# Values estimated by a neural network for possibly hypothetical materials

BaSr3Ag6O2 in P21/c by ML-r²SCAN => root-mean-square Fermi velocity 5.2 ×10⁵ m/s
GaCd2AuTe4 in Pmn21 by ML-r2SCAN+rVV10 => magnetic moment 0.00 μ_B/atom
Cd4B6O13 in I-43m by ML-r²SCAN => equivalent Debye temperature for the first phonon frequency moment 1066 K
Sc2Sr2O5 in C2/m, point defect Na(Sr) by ML-r2SCAN, against HSE06's band edges => trap depth of the deepest defect level, relative to the nearest band edge 1.1 eV
Ru3Sn3Hf2Se7 in Fdd2 by ML-r2SCAN shifted to the HSE06 gap => birefringence Δn at long wavelengths 0.22
WSrON2 in P1, point defect C(N) by ML-HSE (remark: further charges may be stable) => trap depth Ec − Et (-1/0) 0.7 eV
Co20Ge3B6 in Fm-3m by ML-GGA-PBEsol => mass density 8.9 g/cc
ReO2Br3 in P21/c by ML-HSE => n 2.0
Pd2Sc2Mg5Sr in C2/m by ML-r²SCAN => Young's modulus of elasticity 55 GPa
ZrMnO3 in C2/c by ML-r2SCAN+U shifted to the HSE06 gap => index of refraction at 589 nm 2.1
MgRh2Ni in Fm-3m by ML-r²SCAN => θ_Debye 416 K
V3Y8OSe4 in R-3m by ML-r²SCAN => imaginary relative permittivity (2nk) at 633 nm 12